Surrogate-model predictions

crystal & case & method & pairing energy (E_F = E_v + E_g/2, positive means attraction) [eV] \\
\hline
monoclinic hafnia & K interstitial defect paired with a N interstitial defect & estimated HSE06 hybrid DFT & 0.61 \\